# Output of a DFT surrogate for materials that may not exist

[ML-r2SCAN] Ni4Bi3Si2 in C2/m: formation energy per atom = -0.17 eV per atom
[an ML model of a learned potential] Si0.18Sb0.3Te0.52 glass: volumetric mass density = 5.16 g cm⁻³
[ML-r2SCAN with HSE06 band edges] SrNa2SiSeS3 in Cm, P dopant on a Si site, at the allowed chemical potentials that minimize its formation energy (remark: further charges may be stable): E_form (E_F at midgap) = 0.97 eV
[ML-r2SCAN] Be3KNaO4 in I4/m, neutral vacant O site, O-rich regime: E_form = 7.20 eV
[ML-r2SCAN] CaPb3 on diamond(110): interface energy = 4.20 J/m²
[ML-r2SCAN+rVV10] Ga0.59Ge0.15Se0.26 glass (remark: a learned potential made the glass): per-atom formation energy = -0.16 eV per atom
[ML-r2SCAN+rVV10] TcTi2RbAs2P3 in P-3m1: formation energy per atom = -0.76 eV per atom
[ML-r2SCAN] SrAg2Si2 in I4/mmm: bulk modulus = 78 GPa
[ML-r2SCAN+rVV10] 1L-HfS2 in contact with Ti(0001): unrelaxed separation energy per unit area = 3.16 J/m²
[ML-r2SCAN+rVV10] SrYO2F in I4/mcm: bulk modulus = 107 GPa
[ML-r2SCAN+rVV10] Ir(111) deposited on MoN-ended MoN(11−20) (remark: this method failed a lab check): interfacial work of separation = 4.17 J/m²
[ML-r2SCAN] Ag14AlSi in Amm2: plasma energy = 5.51 eV